Properties predicted by machine learning (not first-principles results):

NaZn3Rh (Cmcm) was studied in ML-r2SCAN+rVV10, where its bulk elastic modulus equals 71 GPa.
BaPbAl₄O₂(SbO₃)₄ (R3̄, #148) was studied in ML-r²SCAN, where its bulk elastic modulus equals 44.6 GPa.
Within ML-r2SCAN+rVV10, AlZnSi2SnGe (P-4m2) is found to have a bulk elastic modulus of 72 GPa.
BaCa2SbN (P-4m2) was studied in ML-r2SCAN+rVV10, where its bulk elastic modulus equals 49.7 GPa.